crystal & space group & theory & result \\
\hline
BaTi2(Se2O7)2 & C2/c & ML-r2SCAN+U and HSE06 & integrated IR intensity (strongest peak) 3753 km/mol \\
RbLa$_5$S$_8$ & I$\bar{4}$, #82 & ML-r2SCAN shifted to the HSE06 gap & photon energy hν at the 10 per micron onset of direct absorption 3.5 eV \\